Estimates from a network trained on simulations for materials that may not exist.

Task: estimate the ML-r²SCAN with HSE06's shift result for amorphous ZnInBO$_{x}$ (Zn:In:B = 91:5:4) (remark: a learned potential made the glass; this method failed a lab check).
Answer: index of refraction (n) for 633 nm light 2.063

Q: What does ML-r²SCAN with HSE06's shift give for amorphous In$_{0.68}$Ga$_{0.15}$Zn$_{0.12}$Ge$_{0.05}$O$_{x}$ (remark: a learned potential made the glass; this method failed a lab check)?
A: The index of refraction (n) for 633 nm light is 2.087.

Task: estimate the ML-r²SCAN with HSE06's shift result for amorphous Al71Hf20Co9 oxide (remark: a learned potential made the glass; this method failed a lab check).
Answer: index of refraction (n) for 633 nm light 1.817

Q: What does ML-r²SCAN with HSE06's shift give for amorphous Zr75Ta25 oxide (remark: a learned potential made the glass; this method failed a lab check)?
A: The index of refraction (n) for 633 nm light is 2.191.

Task: estimate the ML-r²SCAN with HSE06's shift result for amorphous tin indium gallium oxide (Sn$_{0.63}$In$_{0.27}$Ga$_{0.1}$O$_{1.815}$) (remark: a learned potential made the glass; this method failed a lab check).
Answer: index of refraction (n) for 633 nm light 2.080

Q: What does ML-r²SCAN with HSE06's shift give for amorphous Si-Al-Sr-O-N (cation ratio Si:Al:Sr = 72:21:7, N/(N+O) = 0.56) (remark: a learned potential made the glass; this method failed a lab check)?
A: The index of refraction (n) for 633 nm light is 1.829.

Task: estimate the ML-r²SCAN with HSE06's shift result for amorphous Ti47Ta40Si13 oxide (remark: a learned potential made the glass; this method failed a lab check).
Answer: index of refraction (n) for 633 nm light 2.140

Task: estimate the ML-r²SCAN with HSE06's shift result for amorphous SiTaO$_{x}$ (Si:Ta = 89:11) (remark: a learned potential made the glass; this method failed a lab check).
Answer: index of refraction (n) for 633 nm light 1.525

Task: estimate the ML-r²SCAN with HSE06's shift result for amorphous Si84B16 oxynitride with 45% N (remark: a learned potential made the glass; this method failed a lab check).
Answer: index of refraction (n) for 633 nm light 1.711

Q: What does ML-r²SCAN with HSE06's shift give for amorphous La75In25 oxide (remark: a learned potential made the glass; this method failed a lab check)?
A: The index of refraction (n) for 633 nm light is 2.084.

Task: estimate the ML-r²SCAN with HSE06's shift result for amorphous Zr47Na25Sr19S9 oxide (remark: a learned potential made the glass; this method failed a lab check).
Answer: index of refraction (n) for 633 nm light 1.905

Q: What does ML-r²SCAN with HSE06's shift give for amorphous Hf55Sn25Ti20 oxide (remark: a learned potential made the glass; this method failed a lab check)?
A: The index of refraction (n) for 633 nm light is 2.121.

Task: estimate the ML-r²SCAN with HSE06's shift result for amorphous Ti73Si27 oxide (remark: a learned potential made the glass; this method failed a lab check).
Answer: index of refraction (n) for 633 nm light 2.101

Q: What does ML-r²SCAN with HSE06's shift give for amorphous Si-Mg-O-N (cation ratio Si:Mg = 77:23, N/(N+O) = 0.77) (remark: a learned potential made the glass; this method failed a lab check)?
A: The index of refraction (n) for 633 nm light is 1.924.

Task: estimate the ML-r²SCAN with HSE06's shift result for amorphous P69Zr19Si12 oxynitride with 50% N (remark: a learned potential made the glass; this method failed a lab check).
Answer: index of refraction (n) for 633 nm light 1.960

Q: What does ML-r²SCAN with HSE06's shift give for amorphous Ta$_{0.73}$Zr$_{0.22}$Lu$_{0.05}$O$_{x}$ (remark: a learned potential made the glass; this method failed a lab check)?
A: The index of refraction (n) for 633 nm light is 2.118.

Q: What does ML-r²SCAN with HSE06's shift give for amorphous Hf$_{0.69}$P$_{0.31}$O$_{x}$ (remark: a learned potential made the glass; this method failed a lab check)?
A: The index of refraction (n) for 633 nm light is 1.875.

Task: estimate the ML-r²SCAN with HSE06's shift result for amorphous Hf$_{0.48}$Sn$_{0.29}$La$_{0.23}$O$_{x}$ (remark: a learned potential made the glass; this method failed a lab check).
Answer: index of refraction (n) for 633 nm light 2.050

Task: estimate the ML-r²SCAN with HSE06's shift result for amorphous InGeMgO$_{x}$ (In:Ge:Mg = 90:7:3) (remark: a learned potential made the glass; this method failed a lab check).
Answer: index of refraction (n) for 633 nm light 2.119

Task: estimate the ML-r²SCAN with HSE06's shift result for amorphous Ge74Ti14La12 oxide (remark: a learned potential made the glass; this method failed a lab check).
Answer: index of refraction (n) for 633 nm light 1.803

Task: estimate the ML-r²SCAN with HSE06's shift result for amorphous Sn58Ni34In8 oxide (remark: a learned potential made the glass; this method failed a lab check).
Answer: index of refraction (n) for 633 nm light 2.076

Q: What does ML-r²SCAN with HSE06's shift give for amorphous Al$_{0.66}$B$_{0.24}$Ca$_{0.1}$O$_{x}$ (remark: a learned potential made the glass; this method failed a lab check)?
A: The index of refraction (n) for 633 nm light is 1.629.

Task: estimate the ML-r²SCAN with HSE06's shift result for amorphous Al$_{0.61}$Hf$_{0.24}$Ba$_{0.15}$O$_{x}$ (remark: a learned potential made the glass; this method failed a lab check).
Answer: index of refraction (n) for 633 nm light 1.783

Task: estimate the ML-r²SCAN with HSE06's shift result for amorphous Si-Al-O-N (cation ratio Si:Al = 73:27, N/(N+O) = 0.14) (remark: a learned potential made the glass; this method failed a lab check).
Answer: index of refraction (n) for 633 nm light 1.588